Estimates, from a fitted model

Columns: ML-estimated Poisson's ratio; ML-estimated Debye temperature Θ_D [K]
Ti8V6C8O9 0.26, 700
Ti2Nb2MoC3 0.23, 639
Ti3Al0.99Zn0.11C1.8 0.19, 720
Sr2TmNbO6 0.28, 448
H2Co 0.29, 607
monoclinic Sr6Yb10O21 (C2/m) 0.26, 382
Nd2S2O7 0.30, 387
CTiV 0.26, 595
CeSn2Ir2C 0.32, 249
P63/mmc Dy0.96Y0.04 0.25, 183
Zr2.05Nb2.95N3 0.28, 492
Sm2SrIn2O7 0.30, 426
Ba0.92Ni4Sb6.6Sn5.4 0.27, 269
Sc0.8Ba0.2 0.26, 238
Ti2P3C4N 0.27, 411
Sr3Cu(TaN)3 0.26, 300
MgRh2C2 0.33, 376
Ti3Si0.4Ge0.6C2 0.20, 728
Al0.8Ni1.264Co5.056W0.88 0.29, 453
In5Rh2 0.29, 268
Gd(HS)3 0.28, 276
Ti0.94Sc0.06Hf4CN4 0.23, 506
P63/mmc ZrCo2Se 0.30, 365
GeH2O3 0.24, 473